Machine-learning estimates, not calculations

ML-predicted r2SCAN+rVV10 run on Pd(001) on GeO2(0001) (quartz structure) (remark: this method failed a lab check: a work of adhesion's change between two substrates) finished: work of separation = 0.55 J/m²
ML-predicted r2SCAN+rVV10 run on SrCaGe(001) [Pnma]/Sr2Sn(100) [Pnma] stack finished: work of separation = 0.79 J/m²